Output of a DFT surrogate for known or invented materials:

HfCoAs (space group F-43m) by ML-HSE06 hybrid DFT -> predicted band gap E$_{g}$ 1.81 eV
triclinic ZrTaN$_{3}$ (space group P1) by ML-r2SCAN+rVV10 -> formation enthalpy -1.60 eV per atom
monolayer MoSe2 on 1T-TaSe2 by ML-r2SCAN+rVV10 -> work of adhesion W$_{adh}$ for rigid separation 0.30 J/m2
Y2MgGa2 (space group P4/mbm), (100) surface by ML-r2SCAN meta-GGA -> surface formation energy 1.31 J/m2